AgRhO2 (space group R-3m), 300 K
functional: ML-r²SCAN
isotopically pure κ_ph: 63 W m⁻¹ K⁻¹

ZnCuPbF6 (space group P212121), 300 K
functional: ML-r²SCAN
isotopically pure κ_ph: 1.10 W m⁻¹ K⁻¹

Li4Hf2Ge3O10 (space group I-42m)
functional: ML-r²SCAN
mean κ_lat at 300 K with no phonon–isotope scattering (r2SCAN phonon BTE): 4.4 W m⁻¹ K⁻¹

ScAgO2 (space group P-421m), at 300 K
functional: ML-r²SCAN+rVV10
isotopically pure κ_ph: 6.7 W m⁻¹ K⁻¹

Li2HgSnTeSe3 (space group Cm), at 300 K
functional: ML-r²SCAN+rVV10
isotopically pure κ_ph: 1.27 W m⁻¹ K⁻¹

B2Te5 (space group Cmc21), temperature: 300
functional: ML-r²SCAN+rVV10
mean κ_lat at 300 K with no phonon–isotope scattering (r2SCAN phonon BTE): 4.4 W m⁻¹ K⁻¹

Sr2Zn2As3 (space group C2/m), 300 K
functional: ML-r²SCAN
isotopically pure κ_ph: 2.13 W m⁻¹ K⁻¹

ordered MgSe0.5S0.5 (space group I-42d), 300 K
functional: ML-r²SCAN
isotopically pure κ_ph: 15.5 W m⁻¹ K⁻¹

MgTi4(PO4)6 (space group R-3), 300 K
functional: ML-r²SCAN
isotopically pure κ_ph: 2.44 W m⁻¹ K⁻¹

Ag2ZnGeTe4 (space group Pc), temperature: 300
functional: ML-r²SCAN
mean κ_lat at 300 K with no phonon–isotope scattering (r2SCAN phonon BTE): 0.99 W m⁻¹ K⁻¹

Ca4BiNTe (space group I4mm), 300 K
functional: ML-r²SCAN+rVV10
isotopically pure κ_ph: 3.4 W m⁻¹ K⁻¹

C18H32CuN2O16 (space group P-1), 300 K
functional: ML-r²SCAN+rVV10
isotopically pure κ_ph: 1.60 W m⁻¹ K⁻¹